Estimated by a model fitted to DFT

Compound, Theory, Remark, Ideal work of separation (W_sep) [J m⁻²]
hexagonal NbN(10-12) grown on monoclinic Ag2SiS3(001), ML-r²SCAN+rVV10, this method failed a lab check: work of separation, 2.34